Properties predicted by machine learning for known or invented materials (not calculations)

ML-r2SCAN run on amorphous SiO2/HfO2 interface modified by an oxide layer of 50 at.% Ce and 50 at.% Gd on a cation basis (remark: a learned potential made the glass; this method failed a lab check; the HfO2 is largely crystalline) finished: threshold voltage shift = -0.47 V
ML-HSE06 run on GaGe2SbTe6 (P1, #1) finished: predicted band gap = 0.9 eV
ML-HSE06 run on Li2CuVSe2S2 (Pmm2) finished: predicted band gap = 1.9 eV
an ML model of a dielectric-dependent hybrid + spin-orbit coupling run on interface of β-(AlxGa1−x)2O3 (x = 0.625) with β-AlxIn1−xGaO3 (x = 0.75), strained to β-AlGaO3 (010) (remark: this method failed a lab check) finished: barrier height for holes going from β-Al1.25Ga0.75O3 to β-Al0.75In0.25GaO3 = -0.1 eV
ML-r2SCAN run on Li5Ni4GaTi2O12(110) surface (C2, #5) finished: surface formation energy = 1.2 J m⁻²
an ML model of a dielectric-dependent hybrid + spin-orbit coupling run on interface of KxAg1−xTaO3 (x = 0.5) with SrZrxSn1−xO3 (x = 0.25), strained to SrTiO3 (001) (remark: this method failed a lab check) finished: barrier height for electrons going from K0.5Ag0.5TaO3 to SrZr0.25Sn0.75O3 = 1.4 eV
ML-r2SCAN+rVV10 run on La2BrH5 (Pm, #6) finished: average electron effective mass = 1.4 m0
ML-r2SCAN run on Ga6S (P-31c, #163) finished: formation energy per atom = -0.1 eV/atom
ML-r2SCAN run on ScAu4Zn6 (P-6m2, #187) finished: plasma frequency = 5.4 eV
ML-r2SCAN+rVV10 run on amorphous Cr83Ti17 oxide (remark: a learned potential made the glass) finished: energy of formation = -2.2 eV/atom
ML-HSE06 run on RaZnAs2O7(001) surface (P-1, #2), from the bulk band edges finished: valence band maximum below the vacuum level = 7.6 eV
ML-r2SCAN run on melt-quenched amorphous silicon boron tungsten oxide (Si0.6B0.28W0.12O1.98) (remark: a learned potential made the glass) finished: dielectric constant κ (static) = 4.3